Crystal & Space group & Theory & Result \\
\hline
orthorhombic K4Na6GaSi2Sb7 & Pnma, orthorhombic & ML-r2SCAN & volume 32 Å³/atom \\
trigonal Bi2Ge2Se5 & P-3m1, trigonal & ML-r2SCAN+rVV10 & electron mass (along c) 1.0 m_e \\